Estimates, from a fitted model

For each compound: ML-estimated θ_D [kelvins]; ML-estimated heat of formation [eV/atom]; ML-estimated highest zone-centre phonon frequency [cm⁻¹]; ML-estimated volume per atom [Å³]
In1.25Fe0.75O3 | 464 -1.8 672 12.04
Cu0.82Sb0.18 | 276 0.00 216 13.83
PrCuP2 | 334 -1.0 310 18.52
CeSm2Au2 | 148 -0.69 140 26.9
Sr2Cu2Ni(GeO)2 | 303 -1.2 436 16.15
SmO4C8 | 350 -0.73 2188 13.66
SmIr3Ge2 | 329 -0.69 275 17.01
tetragonal MgZrPt1.7Nb0.3P2 [#122] | 289 -1.1 407 16.38
hexagonal Nb0.7Ti0.3B1.97 [#191] | 942 -0.9 849 8.84
TmTl2Ru5 | 243 -0.02 283 16.71
Sr3MnO3 | 353 -2.6 411 18.07
NbPr2HfTaW3 | 208 0.03 246 20.8
Y2V15Sb14 | 320 -0.35 273 19.23
CeRhSn5 | 227 -0.56 203 24.2
Fe5AgB2 | 425 -0.09 585 10.76
V0.8Nb0.2 | 328 -0.07 315 14.71
Sr2Co3As2O2 | 272 -1.3 463 16.08
CsFe2P2 | 325 -0.57 415 21.1
SbTe2I | 137 -0.14 178 35.3
SRhP | 504 -0.9 475 14.99
Cr0.1Mo0.9 | 452 0.00 280 15.19
Li6Zn4HgP2O13 | 431 -2.2 1036 10.85
EuCd2Pt4 | 209 -0.59 212 18.59
Sr2Ge3H16 | 351 -0.03 1818 11.04